These calculated values have been blurred a little, so none is exact.

Note that the approximate r2SCAN E_b (solute–vacancy, positive = attractive) for Au migration by the vacancy mechanism in Ni (Fm-3m, fcc, on Ni's site, paired with a vacancy of Ni) is 0.3 eV.
Q: What is the approximate r2SCAN E_b (solute–vacancy, positive = attractive) for Mo migration by the vacancy mechanism in Al (Fm-3m, fcc, on Al's site, paired with a vacancy of Al)? A: about 0.1 eV.
The short answer is that the approximate r2SCAN E_b (solute–vacancy, positive = attractive) for migration of the Au_Ni–Va_Ni pair in fcc nickel is 0.32 eV.
Approximate r2SCAN E_b (solute–vacancy, positive = attractive) for Ni migration by the vacancy mechanism in Ru (P63/mmc, hcp, on Ru's site, paired with a vacancy of Ru): about 0.10 eV.
At the approximate r2SCAN level, the E_b (solute–vacancy, positive = attractive) for migration of the Nb_Ir–Va_Ir pair in fcc iridium is -0.16 eV.
Estimated E_b (solute–vacancy, positive = attractive) for migration of the Co_Au–Va_Au pair in fcc gold (approximate r2SCAN): about 0.0 eV.
Applied to Cu migration by the vacancy mechanism in Au (Fm-3m, fcc, on Au's site, paired with a vacancy of Au), approximate r2SCAN gives the E_b (solute–vacancy, positive = attractive) as 0.0 eV.
The E_b (solute–vacancy, positive = attractive) for Ta migration by the vacancy mechanism in Ni (Fm-3m, fcc, on Ni's site, paired with a vacancy of Ni), according to approximate r2SCAN, is 0.11 eV.
At the approximate r2SCAN level, the E_b (solute–vacancy, positive = attractive) for migration of the Pd_Au–Va_Au pair in fcc gold is -0.1 eV.
For vacancy-mediated vanadium diffusion on the iridium sublattice in fcc iridium, the E_b (solute–vacancy, positive = attractive) at the approximate r2SCAN level of theory is -0.18 eV.
Note that the approximate r2SCAN E_b (solute–vacancy, positive = attractive) for Mg migration by the vacancy mechanism in Ru (P63/mmc, hcp, on Ru's site, paired with a vacancy of Ru) is about 0.3 eV.
This section concerns Cr migration by the vacancy mechanism in Ti (P63/mmc, hcp, on Ti's site, paired with a vacancy of Ti), whose E_b (solute–vacancy, positive = attractive) in approximate r2SCAN is 0.16 eV.
Within the approximate r2SCAN approximation, the E_b (solute–vacancy, positive = attractive) for migration of the Ti_Rh–Va_Rh pair in fcc rhodium metal takes the value about -0.1 eV.
The predicted E_b (solute–vacancy, positive = attractive) for migration of the Ru_Mo–Va_Mo pair in bcc molybdenum, using approximate r2SCAN, is 0.4 eV.
For a system consisting of migration of the Cr_Mo–Va_Mo pair in bcc molybdenum, the approximate r2SCAN E_b (solute–vacancy, positive = attractive) is about 0.01 eV.
Q: What is the approximate r2SCAN E_b (solute–vacancy, positive = attractive) for migration of the Al_Ru–Va_Ru pair in hcp ruthenium metal? A: about 0.19 eV.
Modelling migration of the Pt_Mo–Va_Mo pair in bcc molybdenum with approximate r2SCAN, one finds that the E_b (solute–vacancy, positive = attractive) is about 0.65 eV.
